Estimates, from a fitted model

# ML-estimated lattice constant a [Å]; ML-estimated formation enthalpy [eV/atom]
Pr₀.₅Y₀.₅ (Fm-3m, No. 225) = 3.906 -0.07
SrCdAsF (P4/nmm, No. 129) = 4.268 -1.96
Hf₀.₉Ga₀.₁ (P6₃/mmc, No. 194) = 7.72 -0.19
NdSiAu (P6₃/mmc, No. 194) = 4.321 -0.86
K₂CuBr₄ (P4/mmm, No. 123) = 5.791 -1.39
LuFe₃B₂ (P6/mmm, No. 191) = 5.109 -0.41
SrFCl₀.₁₇Br₀.₈₃ (P4/nmm, No. 129) = 4.436 -3.44
ordered Mg₀.₅Zn₀.₅Pt (Fm-3m, No. 225) = 4.408 -0.73